Surrogate-model predictions

4H-SiC, complex of B on the Si sublattice and one Re atom in place of a host Si atom at nearest-neighbour separation
functional: ML-predicted HSE06
remark: shallow levels aren't counted
(+2/+1) level measured from the valence band maximum: 0.73 eV

Ti, Cd_Ti–V_Ti complex, hcp
functional: ML-predicted r2SCAN
activation energy for migration: 0.76 eV

ZrSiO4 [I41/amd], Be atom at an interstitial site in charge state +2, zircon-type
functional: ML-HSE06
migration barrier: 0.39 eV

BAs, mobile interstitial Cu in charge state -1, zinc-blende
functional: ML-HSE06
rate-limiting migration barrier: 1.13 eV

wurtzite ZnO, Ga_O-Na_i complex
functional: ML-HSE06
energy gain upon Ga_O(-1) + Na_i(+1) → Ga_O–Na_i(0): 0.83 eV

HfO2 [Pca21], interstitially diffusing Si, q = +2, polar orthorhombic
functional: ML-estimated r2SCAN
activation energy for migration: 1.74 eV

GaN, +3 state of the interstitial Fe atom, wurtzite
functional: ML-estimated r2SCAN
migration energy: 1.55 eV

Ir [Fm-3m], Pd migration by the vacancy mechanism, fcc, on Ir's site, paired with a vacancy of Ir
functional: ML-r2SCAN
activation energy for migration: 2.48 eV

cubic CeO2, B_Ce-Mg_Ce pair
functional: ML-estimated HSE06
remark: shallow levels aren't counted
transition level above valence band (+3/+2): 0.42 eV

Y2O3, S interstitial in the -2 charge state, bixbyite
functional: surrogate r2SCAN
kinetic barrier to long-range diffusion: 1.66 eV

zinc-blende SiGe, vanadium interstitial defect complexed with a K interstitial defect, atomically ordered alloy
functional: ML-HSE06
binding energy (positive if they attract) (K_i(+1) + vanadium_i(0) → K_i–vanadium_i(+1)): 0.31 eV

theta-Al2O3, Se atom occupying an O site beside Ge at an Al site
functional: surrogate HSE06
energy gain upon Ge_Al(-1) + Se_O(0) → Ge_Al–Se_O(-1): 0.69 eV

wurtzite BeO, interstitial Cr carrying total charge +3
functional: surrogate r2SCAN
rate-limiting migration barrier: 2.06 eV

α-quartz SiO2, extra Li atom between lattice sites and one Fe atom in place of a host Si atom side by side
functional: ML-predicted HSE06
binding energy for E_F pinned at the conduction band's bottom: 0.13 eV

silicon, complex of a Pt_Si substitution and a silicon interstitial
functional: ML-HSE06
binding energy (Fermi level at the valence band's top): 1.42 eV

hexagonal GeO2, 1NN complex of C on the O sublattice with an interstitial H atom
functional: ML-estimated HSE06
binding energy (positive if they attract) (C_O(0) + H_i(+1) → C_O–H_i(+1)): 0.66 eV